Task: estimate the ML model of a dielectric-dependent hybrid with spin–orbit coupling result for the BaSnO3/LaInO3 heterojunction, pseudomorphic on BaZrO3(001) (remark: this method failed a lab check).
Answer: valence band discontinuity ΔE_v (positive if higher in the first layer) -0.4 eV

Task: estimate the ML model of a dielectric-dependent hybrid with spin–orbit coupling result for the β-AlGaO3/β-Ga2O3 heterojunction, pseudomorphic on β-Al1.25In0.25Ga0.5O3(001) (remark: this method failed a lab check).
Answer: valence band discontinuity ΔE_v (positive if higher in the first layer) -0.1 eV

Q: What does an ML model of a dielectric-dependent hybrid with spin–orbit coupling give for the BaTiO3/Sr0.5Pb0.5Zr0.75Ti0.25O3 heterojunction, pseudomorphic on LaScO3(001) (remark: this method failed a lab check)?
A: The valence band discontinuity ΔE_v (positive if higher in the first layer) is -0.6 eV.

Q: What does an ML model of a dielectric-dependent hybrid with spin–orbit coupling give for the Pb0.5Ba0.5HfO3/LaSc0.5Al0.5O3 heterojunction, pseudomorphic on Ca0.5Pb0.5Zr0.5Hf0.5O3(001) (remark: this method failed a lab check)?
A: The valence band discontinuity ΔE_v (positive if higher in the first layer) is 0.4 eV.

Q: What does an ML model of a dielectric-dependent hybrid with spin–orbit coupling give for the β-Ga1.75In0.25O3/β-Ga1.25Al0.75O3 heterojunction, pseudomorphic on β-Al1.5In0.25Ga0.25O3(010) (remark: this method failed a lab check)?
A: The valence band discontinuity ΔE_v (positive if higher in the first layer) is 0.0 eV.

Task: estimate the ML model of a dielectric-dependent hybrid with spin–orbit coupling result for the β-Ga1.75In0.25O3/β-In0.5Al0.5GaO3 heterojunction, pseudomorphic on β-In0.25Ga1.75O3(−201) (remark: this method failed a lab check).
Answer: valence band discontinuity ΔE_v (positive if higher in the first layer) -0.2 eV

Q: What does an ML model of a dielectric-dependent hybrid with spin–orbit coupling give for the Bi0.5La0.5ScO3/LaScO3 heterojunction, pseudomorphic on BaTi0.25Ge0.75O3(001) (remark: this method failed a lab check)?
A: The valence band discontinuity ΔE_v (positive if higher in the first layer) is 0.9 eV.

Q: What does an ML model of a dielectric-dependent hybrid with spin–orbit coupling give for the KNb0.75Ta0.25O3/Ba0.5Pb0.5Zr0.75Hf0.25O3 heterojunction, pseudomorphic on SrSn0.5Ti0.5O3(001) (remark: this method failed a lab check)?
A: The valence band discontinuity ΔE_v (positive if higher in the first layer) is -0.7 eV.

Task: estimate the ML model of a dielectric-dependent hybrid with spin–orbit coupling result for the Pb0.5Sr0.5HfO3/LaLu0.75Al0.25O3 heterojunction, pseudomorphic on Ba0.5Pb0.5HfO3(001) (remark: this method failed a lab check).
Answer: valence band discontinuity ΔE_v (positive if higher in the first layer) 0.3 eV

Task: estimate the ML model of a dielectric-dependent hybrid with spin–orbit coupling result for Sr0.5Pb0.5Hf0.5Ge0.5O3/Sr0.5Pb0.5TiO3 on SrTiO3(001) (remark: this method failed a lab check).
Answer: valence band discontinuity ΔE_v (positive if higher in the first layer) -0.3 eV

Q: What does an ML model of a dielectric-dependent hybrid with spin–orbit coupling give for the β-Al0.25In0.5Ga1.25O3/β-Ga1.75In0.25O3 heterojunction, pseudomorphic on β-Ga2O3(−201) (remark: this method failed a lab check)?
A: The valence band discontinuity ΔE_v (positive if higher in the first layer) is 0.2 eV.

Q: What does an ML model of a dielectric-dependent hybrid with spin–orbit coupling give for the NaTaO3/NaSbO3 heterojunction, pseudomorphic on LaScO3(001) (remark: this method failed a lab check)?
A: The valence band discontinuity ΔE_v (positive if higher in the first layer) is 0.4 eV.

Q: What does an ML model of a dielectric-dependent hybrid with spin–orbit coupling give for the PbHfO3/BaSn0.75Zr0.25O3 heterojunction, pseudomorphic on SrTiO3(001) (remark: this method failed a lab check)?
A: The valence band discontinuity ΔE_v (positive if higher in the first layer) is 1.5 eV.

Q: What does an ML model of a dielectric-dependent hybrid with spin–orbit coupling give for the β-Ga2O3/β-Ga1.75Al0.25O3 heterojunction, pseudomorphic on β-Al0.75In0.5Ga0.75O3(−201) (remark: this method failed a lab check)?
A: The valence band discontinuity ΔE_v (positive if higher in the first layer) is 0.0 eV.

Q: What does an ML model of a dielectric-dependent hybrid with spin–orbit coupling give for the CaZrO3/KNbO3 heterojunction, pseudomorphic on SrZr0.25Ti0.75O3(001) (remark: this method failed a lab check)?
A: The valence band discontinuity ΔE_v (positive if higher in the first layer) is -0.4 eV.

Task: estimate the ML model of a dielectric-dependent hybrid with spin–orbit coupling result for the AgSbO3/Ag0.5K0.5TaO3 heterojunction, pseudomorphic on KTaO3(001) (remark: this method failed a lab check).
Answer: valence band discontinuity ΔE_v (positive if higher in the first layer) 0.5 eV